Surrogate-model predictions

Compound, Case, Functional, Energy gain upon Ag_Hf(-3) + Nb_Hf(-1) → Ag_Hf–Nb_Hf(-4) [eV]
m-HfO2, Ag_Hf-Nb_Hf pair, surrogate HSE06, -0.5